ML-r2SCAN+rVV10 gives InRe3As5Te (R3m) an elastic constant (C13) of 63 GPa. ML-r2SCAN+rVV10 gives GeSSe (C2/m) (at 300 K) a lattice thermal conductivity of 6 W/(m K).